Within ML-r²SCAN, TiCrB2 in Amm2 is found to have a hydrostatic bulk modulus of 261 GPa.
Within ML-r²SCAN, ZrTcMn in Imma is found to have a hydrostatic bulk modulus of 150 GPa.
Within ML-r²SCAN, Y2AgAu in Fm-3m is found to have a hydrostatic bulk modulus of 86 GPa.
Sr2CoPtSn in P4/mmm was studied in ML-r²SCAN, where its hydrostatic bulk modulus equals 50 GPa.
Sr3CaSn12 in P4/mmm was studied in ML-r²SCAN, where its hydrostatic bulk modulus equals 46 GPa.
Within ML-r²SCAN, Sr2Nb2O7 in Cmc21 is found to have a hydrostatic bulk modulus of 109 GPa.
Within ML-r2SCAN+rVV10, C17H15BrO in C2 is found to have a hydrostatic bulk modulus of 10 GPa.
CoHgCuGa in F-43m was studied in ML-r²SCAN, where its hydrostatic bulk modulus equals 121 GPa.
Within ML-r²SCAN, Hf4InAlN2 in P-6m2 is found to have a hydrostatic bulk modulus of 161 GPa.
Ti2Ni2SMgAu2 in P-4m2 was studied in ML-r²SCAN, where its hydrostatic bulk modulus equals 138 GPa.
IrPt2Sn4 in C2/m was studied in ML-r²SCAN, where its hydrostatic bulk modulus equals 118 GPa.
RaMg3Be6C2N4 in P-3m1 was studied in ML-r²SCAN, where its hydrostatic bulk modulus equals 135 GPa.
Within ML-r²SCAN, Sc11UV9C21 in C222_1 is found to have a hydrostatic bulk modulus of 192 GPa.
Ca2NbMoO6 in I-4 was studied in ML-r2SCAN+U, where its hydrostatic bulk modulus equals 163 GPa.
MgPdCuAl in I4/mmm was studied in ML-r²SCAN, where its hydrostatic bulk modulus equals 119 GPa.
Within ML-r²SCAN, MnCoGa2 in I-4m2 is found to have a hydrostatic bulk modulus of 124 GPa.